Machine-learning estimates, not calculations

Crystal; Space group; Case; Method; Remark; Result
wurtzite AlN; -; pair made of manganese at the aluminum position and hafnium at the aluminum position (Mn_{Al}–Hf_{Al}); surrogate HSE06; shallow levels aren't counted; transition level above valence band (+1/0) 1.75 eV
polar orthorhombic HfO2; No. 29; pair made of cadmium at the hafnium position and beryllium at the hafnium position (Cd_{Hf}–Be_{Hf}); estimated HSE06; shallow levels aren't counted; transition level above valence band (-2/-4) 2.02 eV
wurtzite GaN; P63mc; Be on Ga's site next to interstitial Co; ML-estimated HSE06; shallow levels aren't counted; transition level above valence band (+1/0) 2.07 eV
2H-MoS2; -; pair made of germanium at the molybdenum position and carbon at the molybdenum position (Ge_{Mo}–C_{Mo}); surrogate HSE06; shallow levels aren't counted; transition level above valence band (-1/-2) 0.63 eV